Zr3SiC2 (P63/mmc) was studied in ML-r²SCAN, where its elastic constant (C33) equals 323 GPa.
Within ML-r²SCAN, LaCoZnSi$_2$ (I-4m2, tetragonal) is found to have an elastic constant (C33) of 185 GPa.
K$_2$GeTe$_3$ (P-1, triclinic) was studied in ML-r²SCAN+rVV10, where its elastic constant (C33) equals 28 GPa.
La$_6$As$_3$P$_2$Se (C2/m, monoclinic) was studied in ML-r²SCAN+rVV10, where its elastic constant (C33) equals 122 GPa.